These calculated values have been blurred a little, so none is exact

According to approximate HSE06, a nearest-neighbor pair of tin substituting for hafnium and a C_O substitution in monoclinic HfO2 has a complex binding energy, C_O(+4) + Sn_Hf(0) → C_O–Sn_Hf(+4) of 0.96 eV.
At the approximate HSE06 level, a complex of C substituting for Si and a N atom at an interstitial site in 4H-SiC (remark: C_Si–N_i(+1) can rearrange into a lower defect; the host may rearrange around C_Si–N_i(+1); C_Si–N_i can rearrange into a lower defect; N_i can rearrange into a lower defect) shows a binding energy associated with C_Si(0) + N_i(+1) → C_Si–N_i(+1) of 2.05 eV.